* TaRh₃/GaP(001) Schottky junction: ML-DFT (r2SCAN) interfacial energy 0.41 J m-2
* NbC/GaAs(001) Schottky junction: ML-DFT (r2SCAN) interfacial energy 0.84 J m-2
* ScPt/AlGaN₂(0001̄) Schottky junction: ML-DFT (r2SCAN) interfacial energy 0.61 J m-2
* CuS/4H-SiC(0001̄) Schottky junction: ML-DFT (r2SCAN) interfacial energy 1.18 J m-2
* Pt₂Sn₃/CdZnTe₂(110) Schottky junction: ML-DFT (r2SCAN) interfacial energy 0.71 J m-2
* YB₂/Ga₂AsP(110) Schottky junction: ML-DFT (r2SCAN) interfacial energy 0.38 J m-2
* NbN/3C-SiC(001) Schottky junction: ML-DFT (r2SCAN) interfacial energy -0.02 J m-2
* YAu on In2AsP(001): ML-DFT (r2SCAN) interfacial energy -0.69 J m-2
* MgRh/Si(001) Schottky junction, with interfacial Mg: ML-DFT (r2SCAN) interfacial energy -0.68 J m-2
* YAg/Ge(110) Schottky junction: ML-DFT (r2SCAN) interfacial energy -1.21 J m-2
* ZrAg/F-terminated diamond(111) Schottky junction: ML-DFT (r2SCAN) interfacial energy -4.90 J m-2
* ScB2 on O-terminated diamond(110): ML-DFT (r2SCAN) interfacial energy -3.72 J m-2
* IrO₂/Cd₂SeTe(001) Schottky junction: ML-DFT (r2SCAN) interfacial energy -0.13 J m-2
* HfRh3 on ZnS(001): ML-DFT (r2SCAN) interfacial energy 0.43 J m-2
* Nb₄N₅/AlAs(001) Schottky junction: ML-DFT (r2SCAN) interfacial energy 1.27 J m-2
* Ru₂B₃/Si(110) Schottky junction, with interfacial Li: ML-DFT (r2SCAN) interfacial energy 0.56 J m-2
* OsO₂/ZnO(101̄0) Schottky junction: ML-DFT (r2SCAN) interfacial energy 0.88 J m-2
* HfOs on GaP(001): ML-DFT (r2SCAN) interfacial energy 0.95 J m-2
* AuGa₂/Ga₂AsP(001) Schottky junction: ML-DFT (r2SCAN) interfacial energy 0.80 J m-2
* Hf₂Ga₃/O-terminated diamond(001) Schottky junction: ML-DFT (r2SCAN) interfacial energy -4.15 J m-2
* ScNi/GaN(101̄0) Schottky junction: ML-DFT (r2SCAN) interfacial energy -0.69 J m-2
* Zr₂Ni/AlGaN₂(0001̄) Schottky junction: ML-DFT (r2SCAN) interfacial energy -1.40 J m-2
* VSi₂/AlGaN₂(101̄0) Schottky junction: ML-DFT (r2SCAN) interfacial energy 2.07 J m-2
* Er₃Si₅/ZnS(110) Schottky junction: ML-DFT (r2SCAN) interfacial energy -0.61 J m-2
* Sc₃Si₅/GaP(110) Schottky junction: ML-DFT (r2SCAN) interfacial energy 0.15 J m-2
* Ni₂Si/CdZnTe₂(110) Schottky junction: ML-DFT (r2SCAN) interfacial energy 1.47 J m-2
* ScGa on GaP(001): ML-DFT (r2SCAN) interfacial energy -0.37 J m-2
* LaTe/AlGaSb₂(001) Schottky junction: ML-DFT (r2SCAN) interfacial energy 0.04 J m-2
* CaSi₂/ZnO(0001̄) Schottky junction: ML-DFT (r2SCAN) interfacial energy -4.13 J m-2
* Pd₂Ga/Ge(001) Schottky junction: ML-DFT (r2SCAN) interfacial energy 0.67 J m-2
* PtPb₄/ZnS(110) Schottky junction: ML-DFT (r2SCAN) interfacial energy 0.65 J m-2
* Ru₂Si/BeTe(110) Schottky junction: ML-DFT (r2SCAN) interfacial energy 1.25 J m-2